Machine-learning estimates, not calculations

formula; theory; remark; work of separation [J m⁻²]
LaTe(100) [Fm-3m] on top of GaS(0001) [P6₃/mmc]; ML-r2SCAN+rVV10; this method failed a lab check: work of separation; 0.51
NbRu(101) [P4/mmm] on top of NiSi(001) [Pnma]; ML-r2SCAN+rVV10; -; 4.12
V(110) on WB(110) (α-MoB structure); ML-r2SCAN+rVV10; this method has passed no lab check, and failed one on pairs that react; 5.35
SiC₂N₄(100) [Pn-3m] on top of K₂PtCl₆(100) [Fm-3m]; ML-r2SCAN+rVV10; -; 0.76
SrMoO₄(001) [I4₁/a] on top of Ag₂ZnSnS₄(001) [I-42m]; ML-r2SCAN+rVV10; -; 0.55
Al(100) [Fm-3m] on top of Be(10-11) [P6₃/mmc]; ML-r2SCAN+rVV10; -; 2.37
C(0001) [P6₃/mmc] on top of TaNi₃(001) [Pmmn]; ML-r2SCAN+rVV10; -; 0.9
Tc(10-10) [P6₃/mmc] on top of Ti₈C₅(01-15) [R-3m]; ML-r2SCAN+rVV10; -; 4.06
Sb₂Te₂Se(0001) [R-3m] on top of Ca₂PI(0001) [R-3m]; ML-r2SCAN+rVV10; -; 0.17
PbS(110) [Fm-3m] on top of AlP(100) [F-43m]; ML-r2SCAN+rVV10; -; 0.96
Ti₂GaN(0001) [P6₃/mmc] on top of BaF₂(111) [Fm-3m]; ML-r2SCAN+rVV10; this method failed a lab check: work of separation; 1.03
LaScO₃(001) [Pnma] on top of ZrOS(110) [P2₁3]; ML-r2SCAN+rVV10; -; 1.91
Pm-3n V3Sb(110) on P-3m1 SiTe2(10-10); ML-r2SCAN+rVV10; -; 3.94
SrHg(110) [Pm-3m] on top of InGaO₃(11-20) [P6₃/mmc]; ML-r2SCAN+rVV10; this method failed a lab check: work of separation; 2.24
Nb(110) [Im-3m] on top of PtIn₂(110) [Fm-3m]; ML-r2SCAN+rVV10; -; 3.4
Pd(001) coating on OsB₂(110); ML-r2SCAN+rVV10; this method has passed no lab check, and failed one on pairs that react; 4.09
Pt₂Si(100) [I4/mmm] on top of ZrS(001) [P4/nmm]; ML-r2SCAN+rVV10; -; 1.25
DyCl₃(010) [Cmcm] on top of ZnSnAs₂(110) [I-42d]; ML-r2SCAN+rVV10; -; 0.3
Pb(001) coating on RuO₂(110); ML-r2SCAN+rVV10; this method has passed no lab check, and failed one on pairs that react; 1.41
SiC(110) [F-43m] on top of Zn₂SnO₄(010) [Imma] [spinel (110)]; ML-r2SCAN+rVV10; -; 4.8
CuAu₃(110) [Pm-3m] on top of CuAu(101) [P4/mmm]; ML-r2SCAN+rVV10; -; 2.39
TiGa₃(112) [I4/mmm] on top of TaGe₂(10-11) [P6₂22]; ML-r2SCAN+rVV10; -; 2.35
Bi₂Ir₂O₇(110) [Fd-3m] on top of PtCoO₂(0001) [R-3m]; ML-r2SCAN+rVV10; -; 3.9
Pbam Y4C5(110) on Fm-3m PaN(100); ML-r2SCAN+rVV10; -; 1.95